Surrogate-model predictions

{"formula": "alpha-aluminium oxide", "case": "interstitial sodium adjacent to interstitial nitrogen", "xc": "ML-hybrid DFT (HSE06)", "remark": "shallow levels aren't counted", "(0/2-) transition level below the conduction band [eV]": 0.23}